Within ML-DFT-r2SCAN, Hf4NbSn3 in I4/mcm is found to have a σ_abs/V for a small spherical nanoparticle in water at λ = 700–1350 nm of 5.9 μm²/μm³.
Cr₅O₃ in I4/mcm, tetragonal was studied in ML-DFT-r2SCAN, where its σ_abs/V for a small spherical nanoparticle in water at λ = 700–1350 nm equals 5.9 μm²/μm³.
Within ML-DFT-r2SCAN, CaY₂Sc in P4mm, tetragonal is found to have a σ_abs/V for a small spherical nanoparticle in water at λ = 700–1350 nm of 6.1 μm²/μm³.
Within ML-DFT-r2SCAN, Mg₃Ni₂Ir₇ in R-3m, rhombohedral is found to have a σ_abs/V for a small spherical nanoparticle in water at λ = 700–1350 nm of 3.0 μm²/μm³.
VAl₃C₃ in P6₃/mmc, hexagonal was studied in ML-DFT-r2SCAN, where its σ_abs/V for a small spherical nanoparticle in water at λ = 700–1350 nm equals 6.5 μm²/μm³.
Pt₃NiAl₃Ge₂ in P-62m, hexagonal was studied in ML-DFT-r2SCAN, where its σ_abs/V for a small spherical nanoparticle in water at λ = 700–1350 nm equals 5.2 μm²/μm³.
Within ML-DFT-r2SCAN, La₃Cu₆Al₅ in Immm, orthorhombic is found to have a σ_abs/V for a small spherical nanoparticle in water at λ = 700–1350 nm of 5.1 μm²/μm³.
Within ML-DFT-r2SCAN, Ba₇Lu₉Al₃Si₃N₈ in P2₁/m, monoclinic is found to have a σ_abs/V for a small spherical nanoparticle in water at λ = 700–1350 nm of 6.4 μm²/μm³.
Within ML-DFT-r2SCAN, Mo₈PdS₈ in Fm-3m, cubic is found to have a σ_abs/V for a small spherical nanoparticle in water at λ = 700–1350 nm of 3.7 μm²/μm³.
Within ML-DFT-r2SCAN, LuSIn in P-62m, hexagonal is found to have a σ_abs/V for a small spherical nanoparticle in water at λ = 700–1350 nm of 5.0 μm²/μm³.
Ga2ZnSn2 in Ibam was studied in ML-DFT-r2SCAN, where its σ_abs/V for a small spherical nanoparticle in water at λ = 700–1350 nm equals 1.4 μm²/μm³.
Within ML-DFT-r2SCAN, ZrRh₆Al in Cmmm, orthorhombic is found to have a σ_abs/V for a small spherical nanoparticle in water at λ = 700–1350 nm of 3.1 μm²/μm³.
Within ML-DFT-r2SCAN, VGaNi₄AgPt₄ in I4/mcm, tetragonal is found to have a σ_abs/V for a small spherical nanoparticle in water at λ = 700–1350 nm of 2.8 μm²/μm³.
Sn₄AgAl₃ in P4/mmm, tetragonal was studied in ML-DFT-r2SCAN, where its σ_abs/V for a small spherical nanoparticle in water at λ = 700–1350 nm equals 1.5 μm²/μm³.
Mo2Cu in I4/mmm was studied in ML-DFT-r2SCAN, where its σ_abs/V for a small spherical nanoparticle in water at λ = 700–1350 nm equals 3.4 μm²/μm³.
Within ML-DFT-r2SCAN, LaPd8Zn4 in I4/mmm is found to have a σ_abs/V for a small spherical nanoparticle in water at λ = 700–1350 nm of 5.6 μm²/μm³.
Within ML-DFT-r2SCAN, Al₁₀Fe₅Pd₂Rh₃ in P-3m1, trigonal is found to have a σ_abs/V for a small spherical nanoparticle in water at λ = 700–1350 nm of 5.6 μm²/μm³.
NiRh₄N₅ in P4/mmm, tetragonal was studied in ML-DFT-r2SCAN, where its σ_abs/V for a small spherical nanoparticle in water at λ = 700–1350 nm equals 4.3 μm²/μm³.
Within ML-DFT-r2SCAN, HfMg₂ZrZn₂Rh₂ in P-4m2, tetragonal is found to have a σ_abs/V for a small spherical nanoparticle in water at λ = 700–1350 nm of 7.0 μm²/μm³.
Sr₃Zn₂ in Immm, orthorhombic was studied in ML-DFT-r2SCAN, where its σ_abs/V for a small spherical nanoparticle in water at λ = 700–1350 nm equals 6.1 μm²/μm³.
Within ML-DFT-r2SCAN, SrRuZn3 in Pm-3m is found to have a σ_abs/V for a small spherical nanoparticle in water at λ = 700–1350 nm of 14 μm²/μm³.
Within ML-DFT-r2SCAN, TaZrN in P4/nmm, tetragonal is found to have a σ_abs/V for a small spherical nanoparticle in water at λ = 700–1350 nm of 5.3 μm²/μm³.
Within ML-DFT-r2SCAN, AgGa₅Sr₄ in C2/m, monoclinic is found to have a σ_abs/V for a small spherical nanoparticle in water at λ = 700–1350 nm of 6.0 μm²/μm³.
Within ML-DFT-r2SCAN, Ti₆Ga₂N in I4₁22, tetragonal is found to have a σ_abs/V for a small spherical nanoparticle in water at λ = 700–1350 nm of 5.0 μm²/μm³.